Rough figures, taken from calculations and perturbed at random.

The value we adopt for the approximate DFT-r2SCAN E_mig within the (0 0 1) plane of interstitial nickel (Ni_{i}) diffusion in wurtzite aluminium nitride (q=+2, unpaired electrons: 2) is about 1.73 eV.
Our approximate DFT-HSE06 estimate of the E_mig within the (0 0 1) plane for interstitial germanium (Ge_{i}) diffusion in wurtzite gallium mononitride (q=+4) (remark: In r2SCAN a form with the displaced host atom further from the guest, or the host further rearranged, lies up to 0.5 eV below the lowest compact form) is 1.96 eV.
For Pt migration by the interstitial mechanism in GaAs (F-43m, zinc-blende, charge 0), the migration barrier for 3D percolation at the approximate DFT-HSE06 level of theory is 1.11 eV.
The approximate DFT-r2SCAN result for the E_mig within the (0 0 1) plane of interstitial zinc (Zn_{i}) diffusion in bulk 2H-tungsten(IV) sulfide (q=+2) is 0.15 eV.
Within approximate DFT-HSE06, the migration barrier for 3D percolation for the zirconium–vacancy pair moving on the gallium sublattice in wurtzite gallium mononitride (q=-2) comes to 2.6 eV.
For the lithium–vacancy pair moving on the zinc sublattice in zinc blende ZnTe (q=-3) (remark: The guest and the vacancy have formal charges of one sign, so they may repel, and be kept together only by the definition), approximate DFT-r2SCAN gives the migration barrier for 3D percolation as about 1.03 eV.
If approximate DFT-r2SCAN is used for the zirconium–vacancy pair moving on the indium sublattice in bixbyite diindium trioxide (q=-2), the resulting migration barrier for 3D percolation is 2.53 eV.
For Mg migration by the interstitial mechanism in In2O3 (Ia-3, bixbyite, charge +2), we find the approximate DFT-HSE06 migration barrier for 3D percolation to be 0.6 eV.
Within approximate DFT-r2SCAN, the migration barrier for 3D percolation for Be migration by the interstitial mechanism in BAs (F-43m, zinc-blende, charge +2) comes to 1.31 eV.
The short answer is that the approximate DFT-r2SCAN migration barrier for 3D percolation for the gallium–vacancy pair moving on the calcium sublattice in fluorite-type calcium difluoride (q=-1) is about 1.66 eV.
For the migration barrier for 3D percolation of interstitial lithium (Li_{i}) diffusion in zinc blende boron monoarsenide (q=+1), approximate DFT-HSE06 yields 1.5 eV.
The approximate DFT-r2SCAN functional places the migration barrier along [0 0 1] for interstitial bromine (Br_{i}) diffusion in zircon-type hafnium(IV) silicate (q=-1) (remark: In r2SCAN a form with the displaced host atom further from the guest, or the host further rearranged, lies up to 1.1 eV below the lowest compact form) at about 0.0 eV.
Using approximate DFT-r2SCAN, we find that the migration barrier for 3D percolation for the germanium–vacancy pair moving on the titanium sublattice in rock salt titanium(IV) carbide (remark: The search reached its limit of time before it had tried every likely hop, so a lower path is likelier than usual; The C atoms round a vacancy of Ti can bond to each other in many ways, of which a search meets only some) is about 3.96 eV.
Here the migration barrier for 3D percolation for interstitial fluorine (F_{i}) diffusion in bixbyite yttrium sesquioxide (q=-1) is given by approximate DFT-r2SCAN as 1.71 eV.
For interstitial nickel (Ni_{i}) diffusion in hexagonal lanthanum sesquioxide (q=+2, unpaired electrons: 2) (remark: The lowest form's or the saddle's largest moves, in the smaller cell and then in HSE06, add up to over 0.8 Å, so HSE06's value is less sure), the approximate DFT-r2SCAN E_mig within the (0 0 1) plane is 1.2 eV.
